Estimates, from a fitted model

Columns: ML-estimated Debye temperature θ_D [kelvins]; ML-estimated heat of formation [eV/atom]; ML-estimated thermal conductivity [W/(m K)]; ML-estimated volume per atom V₀ [Å³]
LuGe₃Pd, 255 -0.62 16.2 18.51
TeSrSe, 208 -1.45 1.35 31.2
BrF, 144 -0.58 1.32 21.9
Yb12As3.14Pb1.86, 180 -0.81 0.90 28.8
CrAlTe₂F₁₈, 249 -2.46 1.31 14.00
SnPd₂Pr₂, 208 -0.92 11.6 23.4
CoYbAs (Pnma, orthorhombic), 263 -0.89 3.07 16.96
Al₇P₄, 477 -0.43 21.3 18.80
Co₃Al₉Y, 558 -0.46 16.8 15.19
Cu₂GaMn, 300 -0.12 47.5 13.18
HfNa₈As₄, 256 -0.66 1.30 25.3
CoLaAsS, 318 -1.36 5.2 20.3
Ho₂B (Fddd, orthorhombic), 242 -0.35 11.6 21.5
Ni₄Tc₂Te₈, 181 -0.22 4.64 22.1
Os₃Pr, 203 0.02 8.3 17.60
Ir₃Sr₄O₁₀, 340 -2.03 2.88 13.14
Os₂Ti, 357 -0.28 13.9 15.01
Nd₂Rb, 112 0.09 5.6 49.1
BaGe₄, 255 -0.35 6.8 24.0
NaFeP, 377 -0.54 8.0 16.54
NiNdN₄, 434 -0.38 8.2 12.08
Ir₂Sc₂O₇, 448 -2.26 6.7 10.87
Zr₂Ni₀.₁₈Fe₀.₈₂, 250 -0.22 7.5 18.93
V3Sb7, 239 -0.15 3.24 20.8
Sc₀.₈₅Mg₀.₁₅Ga₃, 307 -0.48 34.3 17.40
YbGe3, 292 -0.45 18.7 19.58
BaPt2In2, 181 -0.71 22.0 23.9
Rb₂SEr, 132 -0.89 2.59 40.9
PdCd₃, 210 -0.30 90 18.67
Sr₂CuTe₀.₁₄W₀.₈₆O₆, 365 -2.48 2.40 12.39
Si0.43B3.77W, 732 -0.26 36.7 8.65
Ce2Ru2In, 206 -0.49 5.1 22.3